Within ML-HSE, hydrogen at an interstitial site in cubic Ag3NbS4 (space group P-43m) (remark: further charges may be stable) is found to have a (0/−1) charge transition level above the VBM of 1.82 eV.
Within ML-r2SCAN with HSE06 band edges, N on O's site in MnGeO3 (space group I41/a) (remark: further charges may be stable) is found to have a (0/−1) charge transition level above the VBM of 1.24 eV.
Hydrogen at an interstitial site in monoclinic Yb2WO6 (space group P2/c) was studied in ML-HSE (remark: further charges may be stable), where its (0/−1) charge transition level above the VBM equals 3.93 eV.
Within ML-DD-RSH-CAM, a calcium-for-rubidium substitution in monoclinic Rb8Te8Se3S21 (space group C2/c) (remark: further charges may be stable) is found to have a (0/−1) charge transition level above the VBM of 1.93 eV.
A molybdenum-for-vanadium substitution in monoclinic V2O5 (space group C2/c) was studied in ML-HSE (remark: further charges may be stable), where its (0/−1) charge transition level above the VBM equals 2.72 eV.
An iron-for-calcium substitution in monoclinic Ca3Al2N4 (space group C2/c) was studied in ML-DD-RSH-CAM (remark: further charges may be stable), where its (0/−1) charge transition level above the VBM equals 3.52 eV.
Within ML-HSE, a cobalt-for-zinc substitution in monoclinic ZnBe2Se3 (space group Cc) (remark: further charges may be stable) is found to have a (0/−1) charge transition level above the VBM of 2.47 eV.
Within ML-r2SCAN+rVV10 with HSE06 band edges, a nitrogen-for-tellurium substitution in tetragonal Al2SiTe (space group I-42d) (remark: further charges may be stable) is found to have a (0/−1) charge transition level above the VBM of 0.01 eV.
Within ML-DD-RSH-CAM, a lithium-for-cadmium substitution in orthorhombic Cu2CdGeS4 (space group Pmn21) (remark: further charges may be stable) is found to have a (0/−1) charge transition level above the VBM of 0.35 eV.
Sn vacancy in SnSiTe3 (space group P21/c) was studied in ML-r2SCAN with HSE06 band edges (remark: further charges may be stable), where its (0/−1) charge transition level above the VBM equals 0.08 eV.
Within ML-r2SCAN with HSE06 band edges, a promethium-for-copper substitution in cubic Cu3VS4 (space group P-43m) (remark: further charges may be stable; 4f levels left out) is found to have a (0/−1) charge transition level above the VBM of 1.71 eV.
A chlorine-for-oxygen substitution in tetragonal BaWO4 (space group I41/a) was studied in ML-HSE (remark: further charges may be stable), where its (0/−1) charge transition level above the VBM equals 5.33 eV.